Estimated by a model fitted to DFT

HfSiO4 in I41/amd, interstitial Na atom immediately neighbouring the V_Hf defect
functional: estimated HSE06
binding energy when E_F lies at the valence band's top: 0.96 eV

monoclinic HfO2 in P21/c, interstitial Hf beside Nb substituting for Hf
functional: ML-estimated HSE06
binding energy associated with Nb_Hf(0) + Hf_i(+1) → Nb_Hf–Hf_i(+1): 1.39 eV

wurtzite AlN in P63mc, nearest-neighbour pair of one Si atom in place of a host N atom and the O-on-N substitution
functional: surrogate HSE06
binding energy evaluated at mid-gap: 0.74 eV

monoclinic ZrO2 in P21/c, substitutional C on the Zr site and a single Mo atom replacing Zr on neighbouring sites
functional: ML-estimated HSE06
binding energy (attraction positive) for C_Zr(-3) + Mo_Zr(-1) → C_Zr–Mo_Zr(-4): 0.72 eV

diamond, N-on-C substitution as a nearest neighbour of the Cl_i defect
functional: estimated HSE06
binding energy associated with N_C(0) + Cl_i(-1) → N_C–Cl_i(-1): 2.95 eV

CuAu-I ordered InGaAs2 in P-4m2, Mo at a site normally held by In with the Fe-on-Ga substitution as its nearest neighbour, an ordered alloy
functional: surrogate HSE06
binding energy evaluated at mid-gap: 0.25 eV

beta-Si3N4 in P63/m, Be-on-Si substitution with the Mg-on-Si substitution as its nearest neighbour
functional: surrogate HSE06
binding energy evaluated at mid-gap: -1.98 eV

alpha-quartz GeO2 in P3121, Li_Ge-S_O complex
functional: surrogate HSE06
binding energy of the pair in charge state +1: 5.49 eV

bulk 2H-WSe2, vacancy on the W sublattice as a nearest neighbour of Ba occupying one W site
functional: surrogate HSE06
fixed-charge binding energy (q = -1): 2.84 eV

β-Ga2O3, Be_Ga-Ta_Ga pair
functional: ML-HSE06
energy gain upon Be_Ga(-1) + Ta_Ga(+1) → Be_Ga–Ta_Ga(0): 0.59 eV

diamond cubic Si, In occupying one Si site paired with the K_Si substitutional defect at nearest-neighbour distance
functional: ML-HSE06
charge-neutral pair binding energy: 1.81 eV

bixbyite In2O3, 1NN complex of a single Be atom replacing In with C at a site normally held by In
functional: surrogate HSE06
binding energy of the pair in charge state +1: 1 eV